Compound; Space group; System; Functional; Remark; Result
orthorhombic Y2SbNO8; Pbca; -; ML-r²SCAN+rVV10; without LO-TO splitting; maximum zone-center phonon frequency (no LO-TO splitting) 1172 cm-1
Ca5Au3 on Si(001), with segregated Pd; -; -; ML-r²SCAN with HSE06 band edges; this method failed a lab check; barrier height ΦBn 0.39 eV
tetragonal TbSF; P4/nmm; hydrogen in an interstitial position; ML-DFT-HSE06; "further charges may be stable; 4f levels left out"; (0/1+) donor level above the valence band 2.16 eV
Y2Hf9Ti6In3N25; P-1; temperature: 300; ML-DFT-r2SCAN; -; average lattice thermal conductivity κL at 300 K without isotope scattering (Boltzmann transport equation, r2SCAN) 4.0 W/m-K
LiCaMoO4Cl; P21/m; -; ML-DFT-r2SCAN; -; ε∞ 2.96
double-layer CaPSe3; -; -; ML-r²SCAN+rVV10; this method failed a lab check; W_sep 0.215 J/m^2
orthorhombic SrIr2In5; Immm; (011) slab; ML-DFT-r2SCAN; -; E_vac − EF 3.16 eV
monoclinic Ti4Be5Si3; Pm; (102) slab; ML-DFT-r2SCAN; -; surface formation energy 2.33 J/m^2
trigonal V6Cu3B4; P-31m; (0001) slab; ML-DFT-r2SCAN; -; E_vac − EF 4.24 eV
AuAsO4; C2/c; (001) surface, from the bulk band edges; ML-DFT-r2SCAN; -; VBM depth below vacuum 7.92 eV
LiInPt3F13; P-1; at 300 K; ML-DFT-r2SCAN; -; phonon thermal conductivity of the isotopically pure crystal 2.11 W/m-K
rhombohedral Sc2TiFe6; R3m; -; ML-DFT-r2SCAN; -; electrical resistivity at 300 K 25.4 μΩ·cm
Ca6CoO8; Fm-3m; -; ML-r²SCAN+U; -; estimated Eg 1.73 eV
orthorhombic Nb2PS10; P21212; substitutional tellurium impurity at the sulfur site; ML-r²SCAN+rVV10 with HSE06 band edges; further charges may be stable; (0/1+) donor level above the valence band 0.13 eV
AgZnAsO4; C2/c; (110) surface; ML-DFT-r2SCAN; -; VBM depth below vacuum 6.45 eV
rhombohedral Sn3Ir2Se3; R-3; (3-1-21) slab; an ML model of the study of adsorption in HSE06 (starting from r²SCAN's structures); -; adsorption energy E_ads of CO calculated with the HSE06 hybrid functional -1.97 eV